Neural-network predictions for real and hypothetical materials (not first-principles results):

Crystal, Space group, Theory, Remark, Result
"I-4 ZnIn2Te4(100) on P-4m2 Ga2AsP(100) [zincblende (110)], fit 3", -, ML-r2SCAN+rVV10, this method failed a lab check, work per unit area to separate the interface into two free surfaces 0.36 J/m²
glassy Si29.3Ge4O66.7, -, ML-r²SCAN, a learned potential made the glass, predicted band gap including tail states 4.96 eV
Ti2MnGa(010), #44, ML-r²SCAN, -, WF 4.41 eV
KPSe2S, #71, ML-r²SCAN, -, bulk modulus B 13.6 GPa
Hf3WPd2Al3, #189, ML-r²SCAN, -, predicted energy band gap 0.00 eV
Al3Fe2Cu12Pd, P42/mmc, ML-r²SCAN, -, predicted energy band gap 0.00 eV
glassy La28.8Sc11.2O60, -, ML-r²SCAN, a learned potential made the glass, zero-frequency dielectric constant 25.2
CsAgF3(101), #140, ML-r²SCAN, -, surface formation energy 0.39 J/m²